Machine-learning estimates, not calculations

Within ML-estimated r2SCAN+rVV10, Sn-terminated CaSnO$_3$ (010) with a Ti (0001) overlayer (remark: this method failed a lab check: a work of adhesion's change between two substrates) is found to have a work of separation of 5.39 J/m².
Pt(111) on Nb2C(01−12) (anti-CdI2 structure) was studied in ML-estimated r2SCAN+rVV10 (remark: this method has passed no lab check, and failed one on pairs that react), where its work of separation equals 4.7 J/m².
IrO$_2$ (110) with an Al (111) overlayer was studied in ML-estimated r2SCAN+rVV10 (remark: this method has passed no lab check, and failed one on pairs that react), where its work of separation equals 3.52 J/m².
Within ML-estimated r2SCAN+rVV10, Co$_2$AlSi$_2$ (0001) (P-3m1) on V$_3$Ge (111) (Pm-3n) is found to have a work of separation of 4.72 J/m².
Within ML-estimated r2SCAN+rVV10, CuAu (110) (P4/mmm) on Cu$_3$Au (111) (Pm-3m) is found to have a work of separation of 2.88 J/m².
Within ML-estimated r2SCAN+rVV10, Pm-3m YMg(111) on I41/amd YSi2(103) is found to have a work of separation of 2.46 J/m².
Within ML-estimated r2SCAN+rVV10, SrAgP (10-14) (P6$_3$/mmc) on BaHCl (101) (P4/nmm) is found to have a work of separation of 0.87 J/m².
Ti$_3$Al (10-10) (P6$_3$/mmc) on InBr (010) (Cmcm) was studied in ML-estimated r2SCAN+rVV10 (remark: this method failed a lab check: work of separation), where its work of separation equals 1.93 J/m².
Within ML-estimated r2SCAN+rVV10, Zr$_5$Si$_3$ (10-11) (P6$_3$/mcm) on Ba$_3$V$_2$O$_8$ (01-12) (R-3m) (remark: this method failed a lab check: work of separation) is found to have a work of separation of 1.39 J/m².
Within ML-estimated r2SCAN+rVV10, Pt (110) (Fm-3m) on Ru$_2$B$_3$ (10-10) (P6$_3$/mmc) is found to have a work of separation of 4.49 J/m².
Within ML-estimated r2SCAN+rVV10, P63/m Nb3Se4(11-20) on P-3m1 Pd3P2S8(0001) (remark: this method failed a lab check: work of separation) is found to have a work of separation of 0.28 J/m².
Within ML-estimated r2SCAN+rVV10, HoTe (100) (Fm-3m) on TlBiS$_2$ (0001) (R-3m) (remark: this method failed a lab check: work of separation) is found to have a work of separation of 0.46 J/m².
Within ML-estimated r2SCAN+rVV10, LiTaO$_3$ (11−20) with an In (101) overlayer (remark: this method failed a lab check: a work of adhesion's change between two substrates) is found to have a work of separation of 0.58 J/m².
Within ML-estimated r2SCAN+rVV10, Sc(0001) on NaF(001) (rock salt structure) (remark: this method failed a lab check: a work of adhesion's change between two substrates) is found to have a work of separation of 0.55 J/m².
I41md NbAs(001) on P21/c NdS2(100) was studied in ML-estimated r2SCAN+rVV10 (remark: this method failed a lab check: work of separation), where its work of separation equals 1.98 J/m².
Within ML-estimated r2SCAN+rVV10, Cr (100) (Im-3m) on LiGa (100) (Fd-3m) is found to have a work of separation of 3.03 J/m².